Machine-learning estimates, not calculations

## Ni2Si(001) [Pnma] on top of Ti5Te4(110) [I4/m]
estimated r2SCAN+rVV10 results
separation work: 1.67 J/m^2

## Ta2Se(001) [P4/nmm] on top of PdP2O6(010) [Pmna]
estimated r2SCAN+rVV10 results
remark: this method failed a lab check: work of separation
separation work: 0.48 J/m^2